Machine-learning estimates, not calculations

ML-predicted HSE06 gives a single As vacancy paired with the Ga-on-As substitution at nearest-neighbour distance in zinc-blende AlAs in F-43m (remark: shallow levels aren't counted) a transition level above valence band (-1/-3) of 1.89 eV.
ML-HSE06 predicts that a nearest-neighbor pair of a Na_B substitution and carbon in place of one nitrogen atom in bulk hexagonal BN has a binding energy for C_N(-1) + Na_B(-2) → C_N–Na_B(-3) of -2.24 eV.
surrogate HSE06 predicts that Se on O's site next to interstitial Cu in monoclinic HfO2 has a binding energy of the pair in charge state +4 of -0.52 eV.
ML-predicted HSE06 gives substitutional Fe on the Zr sublattice next to a Fe_i interstitial in monoclinic ZrO2 a binding energy with pair and constituents neutral of 3.45 eV.
surrogate HSE06 gives the 1NN complex of a vacancy left by a missing Ga atom with substitutional C on the Ga site in zinc-blende GaP a binding energy (positive if they attract) (C_Ga(+1) + v_Ga(-2) → C_Ga–v_Ga(-1)) of 1.26 eV.
ML-predicted HSE06 gives the 1NN complex of the Mn interstitial with one S atom in place of a host O atom in rutile GeO2 in P42/mnm (remark: shallow levels aren't counted) a transition level for +1/0 relative to the VBM of 3.29 eV.
estimated HSE06 gives Sr at an In site beside a C_O substitution in bixbyite In2O3 in Ia-3 (remark: shallow levels aren't counted) a transition level for +5/+3 relative to the VBM of 1.97 eV.
surrogate HSE06 gives the 1NN complex of N on the O sublattice with substitutional Ca on the Ti site in anatase TiO2 in I41/amd (remark: shallow levels aren't counted) a +5/+3 thermodynamic level (from VBM) of 1.73 eV.
ML-estimated r2SCAN gives Co on interstitial sites [+1] in cuprite Cu2O a kinetic barrier to long-range diffusion of 0.6 eV.
estimated HSE06 predicts that a complex of gold in place of one silicon atom and antimony at a carbon site in zinc-blende SiC (remark: shallow levels aren't counted) has a position of the 0/-1 level above the VBM of 1.24 eV.
estimated HSE06 predicts that the Cl-on-O substitution as a nearest neighbour of one Al atom in place of a host Y atom in cubic Y2O3 in Ia-3 has a binding energy of the pair in charge state -1 of 1.26 eV.
ML-estimated HSE06 gives a nearest-neighbor pair of a Cu interstitial and a Zr atom occupying an Al site in α-Al2O3 in R-3c (remark: shallow levels aren't counted) a E(0/-1) − E_VBM of 7.24 eV.
ML-estimated HSE06 gives Y occupying one W site paired with a vacancy left by a missing S atom at nearest-neighbour distance in 2H-WS2 in P63/mmc a complex binding energy for total charge 0 of 1.01 eV.
ML-predicted HSE06 gives a complex of an O_S substitution and a Cr_i interstitial in molybdenite (MoS2) in P63/mmc (remark: shallow levels aren't counted) a (+2/+1) level measured from the valence band maximum of 0.71 eV.
estimated r2SCAN gives Hf_int [+2] in Sc2O3 (bixbyite) a migration energy of 2.17 eV.
ML-predicted HSE06 gives the +1 state of In atom at an interstitial site in Y3Al5O12 (garnet) a kinetic barrier to long-range diffusion of 0.82 eV.
ML-estimated HSE06 gives Nb in place of one Ca atom next to a Cu_i interstitial in fluorite CaF2 a binding energy (positive if they attract) (between neutral defects) of 1.52 eV.
estimated HSE06 predicts that As occupying one In site immediately neighbouring C occupying one In site in zinc-blende InP in F-43m has a binding energy at E_F = the conduction band's bottom of 0.6 eV.
ML-predicted HSE06 predicts that a complex of La occupying one Zn site and an extra Zn atom between lattice sites at nearest-neighbour separation in wurtzite ZnO in P63mc has an energy released by the reaction La_Zn(+1) + Zn_i(+2) → La_Zn–Zn_i(+3) of -0.86 eV.
ML-r2SCAN meta-GGA gives vacancy-mediated vanadium diffusion on the cobalt sublattice in hcp Co in P6$_{3}$/mmc, hexagonal a migration barrier of 0.8 eV.
ML-estimated HSE06 predicts that interstitial Fe beside a S atom occupying a Si site in diamond cubic Si in Fd-3m has a binding energy evaluated at mid-gap of 0.57 eV.
ML-predicted HSE06 predicts that an aluminum atom occupying a germanium site paired with indium replacing a germanium atom in diamond-cubic Ge in Fd-3m (remark: shallow levels aren't counted) has a 0/-1 ionization level above the VBM of 0.15 eV.
ML-estimated HSE06 predicts that magnesium at a zinc site paired with a zirconium atom occupying a zinc site in InGaZnO4 in P2/m (an ordered alloy) has a binding energy (positive if they attract) (Fermi level at the conduction band's bottom) of 0.07 eV.
ML-estimated HSE06 gives In on Ga's site next to interstitial Na in wurtzite GaN a pair binding energy for a Fermi level at the conduction band's bottom of 0.07 eV.